cubic Sr₃TaAu₂F₃ (F4̄3m) was studied in ML-DFT-r2SCAN, where its unscreened plasma frequency equals 2.19 eV. Within ML-DFT-r2SCAN, triclinic Li₉ZnSiBiSe₆ (P1) is found to have an electronic dielectric permittivity ε_el (r2SCAN meta-GGA) of 5.55.